Estimates for ideal, clean interfaces

With surrogate r2SCAN+rVV10, we obtain for SrSnO3(001) on top of CoAl2O4(110) an ideal work of separation of 3.1 J/m^2.
Calculations on ZrH2(101) on top of SrBi2Ta2O9(100) with surrogate r2SCAN+rVV10 (remark: this method failed a lab check: work of separation) yield an ideal work of separation of 2.25 J/m^2.
Calculations on Mo5Si3(110) on top of K2SnCl6(100) with surrogate r2SCAN+rVV10 (remark: this method failed a lab check: work of separation) yield an ideal work of separation of 0.68 J/m^2.
Calculations on TaAs(103) on top of Ba2PCl(10-14) with surrogate r2SCAN+rVV10 (remark: this method failed a lab check: work of separation) yield an ideal work of separation of 0.83 J/m^2.
Calculations on Fe(110) on top of KErTe2(10-14) with surrogate r2SCAN+rVV10 (remark: this method failed a lab check: work of separation) yield an ideal work of separation of 1.46 J/m^2.
Calculations on SnF3(100) on top of Cu2O(110) with surrogate r2SCAN+rVV10 yield an ideal work of separation of 0.54 J/m^2.
With surrogate r2SCAN+rVV10, we obtain for Pd(110) on top of SnO2(110) (remark: this method failed a lab check: work of separation) an ideal work of separation of 1.6 J/m^2.
Calculations on VP(10-10) on top of YbPd(110) with surrogate r2SCAN+rVV10 yield an ideal work of separation of 2.15 J/m^2.
Calculations on P-6m2 MoP(10-11) on P63/mmc Dy(0001) with surrogate r2SCAN+rVV10 yield an ideal work of separation of 3.67 J/m^2.
With surrogate r2SCAN+rVV10, we obtain for Fm-3m ScS(100) on F-43m CuCl(100) (remark: this method failed a lab check: work of separation) an ideal work of separation of 1.07 J/m^2.
Calculations on Pnma Cr3C2(100) on P213 PdGa(100) with surrogate r2SCAN+rVV10 yield an ideal work of separation of 3.11 J/m^2.
With surrogate r2SCAN+rVV10, we obtain for YGa2(10-11) on top of Ti3AlC2(0001) an ideal work of separation of 3.27 J/m^2.
With surrogate r2SCAN+rVV10, we obtain for BaHI(001) on top of CuAlSe2(110) an ideal work of separation of 0.19 J/m^2.
Calculations on TaSi2(10-10) on top of Mn2Au(001) with surrogate r2SCAN+rVV10 yield an ideal work of separation of 3.49 J/m^2.
With surrogate r2SCAN+rVV10, we obtain for Zr(10-11) on top of ZnIn2Se4(001) (remark: this method failed a lab check: work of separation) an ideal work of separation of 3 J/m^2.
With surrogate r2SCAN+rVV10, we obtain for Rh(110) on top of Ca2ZnN2(001) (remark: this method failed a lab check: work of separation) an ideal work of separation of 2.01 J/m^2.
With surrogate r2SCAN+rVV10, we obtain for Pb(111) on top of Cu2GeTe3(101) an ideal work of separation of 0.81 J/m^2.
With surrogate r2SCAN+rVV10, we obtain for PtCoO2(0001) on top of Sc2C(0001) an ideal work of separation of 6.35 J/m^2.
Calculations on Pnma ZrPtGe(001) on Pm-3m HfRu(100) with surrogate r2SCAN+rVV10 yield an ideal work of separation of 4.45 J/m^2.
Calculations on Cmcm HfSi2(010) on P-3m1 Er2O2Se(01-11) with surrogate r2SCAN+rVV10 (remark: this method failed a lab check: work of separation) yield an ideal work of separation of 1.82 J/m^2.
Calculations on MoC(10-10) on top of Ni3Ge(110) with surrogate r2SCAN+rVV10 yield an ideal work of separation of 4.77 J/m^2.
Calculations on MnAl(001) on top of RuO2(100) with surrogate r2SCAN+rVV10 yield an ideal work of separation of 4.32 J/m^2.
Calculations on PtSn(10-11) on top of Tm(10-11) with surrogate r2SCAN+rVV10 yield an ideal work of separation of 3.99 J/m^2.
With surrogate r2SCAN+rVV10, we obtain for Zr5Al3C(10-10) on top of SrRuO3(010) an ideal work of separation of 4.34 J/m^2.